Neural-network predictions for possibly hypothetical materials (not calculations).

Calculations on Ga5P3Te3 [Pmm2] with ML-r²SCAN+rVV10 yield a root-mean-square Fermi velocity of 2.8 ×10⁵ m/s.

Calculations on TaFeYPt [I-4m2] with ML-r²SCAN yield a root-mean-square Fermi velocity of 3.4 ×10⁵ m/s.

Calculations on Y4Zn4Al [C2/m] with ML-r²SCAN yield a root-mean-square Fermi velocity of 3.1 ×10⁵ m/s.

Calculations on Co2CrGa [P4/mmm] with ML-r²SCAN yield a root-mean-square Fermi velocity of 2.8 ×10⁵ m/s.

Calculations on monoclinic BaAlGe2 [P2_1/m, monoclinic] with ML-r²SCAN yield a root-mean-square Fermi velocity of 7.2 ×10⁵ m/s.

With ML-r²SCAN, we obtain for ErRh3Ge2 [Imma] a root-mean-square Fermi velocity of 5.3 ×10⁵ m/s.

Calculations on orthorhombic PdBiAuTe [Pmmm, orthorhombic] with ML-r²SCAN yield a root-mean-square Fermi velocity of 9 ×10⁵ m/s.

With ML-r²SCAN+U, we obtain for monoclinic Zn3LuTi4O12 [Pm, monoclinic] a root-mean-square Fermi velocity of 2.0 ×10⁵ m/s.

Calculations on tetragonal NbHg2W3 [P4/mmm, tetragonal] with ML-r²SCAN yield a root-mean-square Fermi velocity of 5.6 ×10⁵ m/s.

Calculations on Si4Mo4PdRu2Pt [P4mm] with ML-r²SCAN yield a root-mean-square Fermi velocity of 3.7 ×10⁵ m/s.

Calculations on trigonal AcLaS [P3m1, trigonal] with ML-r²SCAN yield a root-mean-square Fermi velocity of 3.0 ×10⁵ m/s.

With ML-r²SCAN, we obtain for tetragonal LaHfNbPd2 [I-4m2, tetragonal] a root-mean-square Fermi velocity of 3.7 ×10⁵ m/s.